1. VRuMo (space group I422): ML-DFT-r2SCAN logarithmic volume derivative of the magnetic moment 8.95
2. Cu2TiSiSe2S2 (space group Fmm2): ML-DFT-r2SCAN logarithmic volume derivative of the magnetic moment 1.09
3. IrZn2Ru5 (space group I4/mmm): ML-DFT-r2SCAN logarithmic volume derivative of the magnetic moment 5.12
4. ZrMnCsF7 (space group Cmcm): ML-r²SCAN+U logarithmic volume derivative of the magnetic moment -0.01
5. Ir4Ni6Zn45Sr9Ba6 (space group Pnma): ML-DFT-r2SCAN logarithmic volume derivative of the magnetic moment 2.00
6. In9Ni4Gd11 (space group Cmmm): ML-DFT-r2SCAN logarithmic volume derivative of the magnetic moment 0.04
7. Mn4Al8Ba5O21 (space group I4/m): ML-r²SCAN+U logarithmic volume derivative of the magnetic moment 0.04
8. Ga2V2TaGe3 (space group P4/mmm): ML-DFT-r2SCAN logarithmic volume derivative of the magnetic moment 5.80
9. CoFe3V4NbHf3 (space group P-1): ML-DFT-r2SCAN logarithmic volume derivative of the magnetic moment 3.57
10. PtCr2B (space group Cmcm): ML-DFT-r2SCAN logarithmic volume derivative of the magnetic moment 1.80
11. Ga2Zn6Mn (space group C2/m): ML-DFT-r2SCAN logarithmic volume derivative of the magnetic moment 0.77
12. ZnFe5Te7S (space group Pmma): ML-r²SCAN+U logarithmic volume derivative of the magnetic moment 0.39
13. CrSmSO6 (space group P-31c): ML-r²SCAN+U (remark: 4f moments left out) logarithmic volume derivative of the magnetic moment 0.15
14. Na3YGa2Cu18 (space group P3m1): ML-DFT-r2SCAN logarithmic volume derivative of the magnetic moment 0.46
15. Fe3Ti3AsP2O18 (space group P21212): ML-r²SCAN+U logarithmic volume derivative of the magnetic moment 0.04
16. Cr3As (space group Pm-3n): ML-DFT-r2SCAN logarithmic volume derivative of the magnetic moment 3.84